KSrZnAsO6 (space group P1) was studied in ML-r2SCAN+U, where its mean sound speed equals 2.8 km/s.
VNb$_{2}$Te$_{4}$ (space group C2/m, no. 12) was studied in ML-r2SCAN meta-GGA, where its mean sound speed equals 2.7 km/s.
Within ML-r2SCAN meta-GGA, DyZrPb (space group P4/nmm) is found to have a mean sound speed of 2.2 km/s.
PtCoIn$_{2}$ (space group I4mm, no. 107) was studied in ML-r2SCAN meta-GGA, where its mean sound speed equals 2.2 km/s.
V6ZnSb2 (space group P-62m) was studied in ML-r2SCAN meta-GGA, where its mean sound speed equals 3.2 km/s.
Zr10NiSnAs4 (space group I422) was studied in ML-r2SCAN meta-GGA, where its mean sound speed equals 3.4 km/s.
Within ML-r2SCAN meta-GGA, Y4IrAg3 (space group P4/mmm) is found to have a mean sound speed of 2.2 km/s.
Within ML-r2SCAN meta-GGA, Ti4InCoSi4Mo2 (space group Imm2) is found to have a mean sound speed of 4.4 km/s.
Within ML-r2SCAN meta-GGA, Al$_{2}$Ga$_{2}$Ge (space group Immm, no. 71) is found to have a mean sound speed of 2.1 km/s.
Within ML-r2SCAN meta-GGA, SnRu$_{4}$C$_{2}$B (space group P$\bar{6}$m2, no. 187) is found to have a mean sound speed of 3.8 km/s.
Within ML-r2SCAN meta-GGA, Ga$_{4}$PtNi (space group P4/mmm, no. 123) is found to have a mean sound speed of 2.1 km/s.
InRh$_{2}$Gd (space group Fm$\bar{3}$m, no. 225) was studied in ML-r2SCAN meta-GGA, where its mean sound speed equals 2.4 km/s.
Within ML-r2SCAN meta-GGA, In$_{2}$Al$_{2}$S (space group Immm, no. 71) is found to have a mean sound speed of 2.2 km/s.
Within ML-r2SCAN meta-GGA, V$_{2}$Ba$_{3}$O$_{7}$ (space group I4/mmm, no. 139) is found to have a mean sound speed of 3.5 km/s.
Within ML-r2SCAN meta-GGA, Ir$_{5}$Al$_{10}$Ta$_{6}$Ba$_{2}$ (space group P$\bar{3}$, no. 147) is found to have a mean sound speed of 2.6 km/s.
Within ML-r2SCAN meta-GGA, AuHf$_{4}$C$_{3}$ (space group P6$_{3}$/mmc, no. 194) is found to have a mean sound speed of 3.1 km/s.
Within ML-r2SCAN meta-GGA, Sn$_{2}$Pt$_{2}$Ru (space group P2$_{1}$/m, no. 11) is found to have a mean sound speed of 2.1 km/s.
Pd$_{8}$Ga$_{3}$Sc$_{2}$Ca$_{2}$ (space group Pmm2, no. 25) was studied in ML-r2SCAN meta-GGA, where its mean sound speed equals 2.5 km/s.
Co$_{8}$Au$_{3}$Y (space group R3m, no. 160) was studied in ML-r2SCAN meta-GGA, where its mean sound speed equals 2.3 km/s.
ZnPtMg$_{6}$ (space group I4/mmm, no. 139) was studied in ML-r2SCAN meta-GGA, where its mean sound speed equals 2.7 km/s.
Within ML-r2SCAN meta-GGA, Au$_{3}$Al$_{7}$Mn$_{2}$Ca$_{4}$ (space group P1, no. 1) is found to have a mean sound speed of 2.9 km/s.
Within ML-r2SCAN+rVV10, Ca$_{4}$Sb$_{2}$O (space group I4/mmm, no. 139) is found to have a mean sound speed of 3.4 km/s.
Within ML-r2SCAN meta-GGA, MnGa$_{3}$S$_{6}$ (space group Cmc2$_{1}$, no. 36) is found to have a mean sound speed of 2.7 km/s.
Within ML-r2SCAN meta-GGA, SmFe6Au5 (space group C2/m) is found to have a mean sound speed of 2.0 km/s.